Surrogate-model predictions

Formula	Symmetry	Case	Theory	Migration barrier [eV]
hexagonal beryllium monoxide	P6<sub>3</sub>mc, No. 186	diffusion of the Fe<sub>Be</sub>-V<sub>Be</sub> complex, wurtzite, neutral charge state	estimated r²SCAN	3.09